Approximate values from a learned model for real and hypothetical materials

We ran ML-r2SCAN+rVV10 on C10H20Br2GeS4 in P2/c and found that its energy of formation is -0.17 eV/atom.

When GeTe2 in I4/mcm is calculated with ML-r2SCAN+rVV10, the energy of formation is 0.09 eV/atom.